CaBi₂O₄ (Cm) / ML-HSE06 / electronic permittivity 4.96